Estimates, from a fitted model

# ML-estimated enthalpy of formation [eV/atom]; ML-estimated atomic volume [Å³]
KN -0.13 21.9
Cs2CrS4 -1.06 32.3
AlCdSiO4F -2.92 10.96
Si2Ag5S7 -0.46 21.1
CoCl3 -0.87 21.5
Cr3As -0.25 12.91
PrSi3 -0.50 18.87
HoNdO3 -3.83 14.60
TaI3 -0.54 33.8
Sr2CO4 -2.79 14.51
Pd2W3N [P4132] -0.16 13.26
Cr8C7 -0.15 8.62
Dy2Se3 -2.10 25.4
YbMg9CrSb9 -0.47 27.0
YGe3 [Pm-3m] -0.52 19.65
GeCuF6 -2.39 12.22
NaO15 -0.11 14.06
Cr5Ge3 -0.12 13.34
Ce3Gd [Pm-3m] -0.09 33.8
Ni(SbTe2)2 -0.16 27.9
LaAg3 -0.21 22.1
Cd7InS6I5 -0.72 28.7
MgNb4 [P63/mmc] 0.05 18.59
ScCo2Si -0.68 12.98
SiO [I4/mcm] -2.07 15.22
Cu3O2 -0.65 12.25
ZrMo -0.12 18.98
NiCo2 -0.03 10.99
CaCr2B10 -0.39 8.66
CaTaC2 [R-3m] -0.46 13.35
Tl3SeI -0.45 33.8
Nb3Sb7O18 -1.97 14.36